Estimates, from a fitted model

# ML-estimated average volume per atom [Å^3]; ML-estimated formation enthalpy [eV atom⁻¹]
GaUO, 16.65 -1.95
UAg2As2H2PbO8, 14.06 -1.53
Li4Th3Ge4, 20.8 -0.66
U2N2O, 14.38 -2.29
NaUCu5O12F, 12.09 -1.32
Ba2AcMo4H6, 15.80 -0.27
K4UC4O7, 16.70 -1.84
ThAs2S7, 25.0 -0.71
KNpB5O11F, 12.22 -2.80